# Neural-network predictions for known or invented materials (not calculations)

ML-r2SCAN with hybrid band edges run on amorphous Si0.7Sr0.3O1.7 on monolayer WS2 (remark: a learned potential made the glass; this method failed a lab check) finished: conduction band offset (CBO, Si0.7Sr0.3O1.7 relative to WS2) = 2.7 eV